Surrogate-model predictions

Task: estimate the ML-estimated r²SCAN+rVV10 result for a rhombohedral Bi(0001)/rhombohedral CsICl$_{2}$(12-32) stack (remark: this method failed a lab check: work of separation).
Answer: work of separation 0.24 J/m²

Q: What does ML-estimated r²SCAN+rVV10 give for a monazite NdPO$_{4}$(001)/monoclinic HfO$_{2}$(11-1) stack?
A: The work of separation is 1.55 J/m².

Q: What does ML-estimated r²SCAN+rVV10 give for a hexagonal WC(10-10)/β′-TaRu(101) stack?
A: The work of separation is 5.24 J/m².

Q: What does ML-estimated r²SCAN+rVV10 give for a trigonal CaMg$_{2}$Sb$_{2}$(10-11)/cubic Ar(100) stack?
A: The work of separation is 0.14 J/m².

Task: estimate the ML-estimated r²SCAN+rVV10 result for Cmc21 MoP2(010) on P63/mcm Nb5N6(10-12).
Answer: work of separation 1.39 J/m²

Task: estimate the ML-estimated r²SCAN+rVV10 result for a B2 TiRe(100)/orthorhombic Mo$_{2}$C(010) stack.
Answer: work of separation 5.59 J/m²

Q: What does ML-estimated r²SCAN+rVV10 give for P-3m1 PtTe2(0001) on P63/mmc YSF(0001) (remark: this method failed a lab check: work of separation)?
A: The work of separation is 0.38 J/m².

Q: What does ML-estimated r²SCAN+rVV10 give for an orthorhombic BiTi$_{8}$O$_{7}$(010)/cubic TaIr$_{3}$(100) stack?
A: The work of separation is 3.59 J/m².

Task: estimate the ML-estimated r²SCAN+rVV10 result for Pm-3m TiRe(110) on Ama2 Sr2GeSe4(100) (remark: this method failed a lab check: work of separation).
Answer: work of separation 1.52 J/m²

Task: estimate the ML-estimated r²SCAN+rVV10 result for a hexagonal LaCu$_{2}$(0001)/cubic LuPd(110) stack.
Answer: work of separation 2.65 J/m²

Task: estimate the ML-estimated r²SCAN+rVV10 result for a hexagonal TiB$_{2}$(10-11)/cubic Fe(111) stack.
Answer: work of separation 3.79 J/m²

Task: estimate the ML-estimated r²SCAN+rVV10 result for a cubic LaSe(100)/tetragonal CoGa$_{3}$(100) stack.
Answer: work of separation 1.76 J/m²